ML-r2SCAN+rVV10 gives ZrSi₂Ge (P4/mmm) an E of 152 GPa. ML-r²SCAN predicts that ZrNiRuSb₂ (P4/nmm) has an E of 99 GPa.